Calculated results with some random noise added

polar orthorhombic HfO2 in Pca2_1, no. 29, indium at the hafnium position (In(Hf)) / approximate HSE06 (remark: some electrons of In_Hf(-3) may be the host's own; the host may rearrange around In_Hf(-3)) / transition level (3-/-) above E_v: 5.72 eV